Surrogate-model predictions

Crystal  Symmetry  System  Theory  Remark  Result
quartz (silicon(IV) oxide)  P3_221  hafnium–iron defect pair (Hf_{Si}–Fe_{Si})  ML-predicted HSE06  -  binding energy Eb (energy released on pairing) for neutral defects 0.29 eV
cubic boron monoarsenide  -  arsenic–yttrium defect pair (As_{i}–Y_{B})  ML-predicted HSE06  shallow levels aren't counted  E(+/0) - E_VBM 0.74 eV
tetragonal zirconium(IV) oxide  -  Au_{i} diffusion, charge state -1  estimated HSE06  -  migration barrier 1.34 eV
zinc-blende gallium(III) antimonide  F-43m  selenium–oxygen defect pair (Se_{Sb}–O_{Sb})  ML-HSE06  -  binding energy Eb (energy released on pairing) for O_{Sb}⁺ + Se_{Sb}⁺ -> (O_{Sb}–Se_{Sb})²⁺ 0.03 eV
zinc-blende Si0.5Ge0.5  -  copper–lithium defect pair (Cu_{i}–Li_{Si}), alloy in an ordered configuration  ML-estimated HSE06  -  binding energy Eb (energy released on pairing) for neutral defects 1.91 eV
zinc-blende ZnTe  -  migration of the Sc_{Zn}–V_{Zn} pair, charge state -1  surrogate r2SCAN  -  migration barrier 1.33 eV
hafnium(IV) oxide (HfO2)  Pca2_1  fluorine–aluminum defect pair (F_{i}–Al_{Hf})  surrogate HSE06  -  binding energy Eb (energy released on pairing) for neutral defects 1.5 eV
B1 magnesium monoxide  -  copper–carbon defect pair (Cu_{i}–C_{Mg})  surrogate HSE06  shallow levels aren't counted  E(-/2-) - E_VBM 5.51 eV
wurtzite gallium mononitride  -  sodium–sodium defect pair (Na_{Ga}–Na_{Ga})  surrogate HSE06  shallow levels aren't counted  E(0/-) - E_VBM 1.13 eV
monoclinic gallium sesquioxide  -  sulfur–phosphorus defect pair (S_{O}–P_{O})  ML-HSE06  shallow levels aren't counted  E(3+/+) - E_VBM 1.67 eV
rutile tin(IV) oxide  -  silicon–sodium defect pair (Si_{O}–Na_{Sn})  ML-HSE06  -  binding energy Eb (energy released on pairing) for Na_{Sn}⁻ + Si_{O}⁴⁺ -> (Na_{Sn}–Si_{O})³⁺ 6.89 eV
wurtzite AlN  P63mc  Be on Al's site next to Ta on Al's site  estimated HSE06  -  binding energy Eb (energy released on pairing) for Be_{Al}⁻ + Ta_{Al}²⁺ -> (Be_{Al}–Ta_{Al})⁺ 1.23 eV
zinc-blende ZnSe  F-43m  Be on Zn's site next to interstitial F  ML-HSE06  -  binding energy Eb (energy released on pairing) for Be_{Zn}⁰ + F_{i}⁺ -> (Be_{Zn}–F_{i})⁺ 0.32 eV
rutile titanium(IV) oxide  -  Cl_{i} diffusion, charge state +3  ML-HSE06  -  migration barrier 1.25 eV
3C-carborundum  F-43m  chlorine–aluminum defect pair (Cl_{C}–Al_{Si})  ML-HSE06  shallow levels aren't counted  E(2+/+) - E_VBM 1.84 eV
θ-aluminum(III) oxide  -  hydrogen–carbon defect pair (H_{i}–C_{i})  ML-predicted HSE06  -  binding energy Eb (energy released on pairing) for C_{i}⁰ + H_{i}⁺ -> (C_{i}–H_{i})⁺ 0.86 eV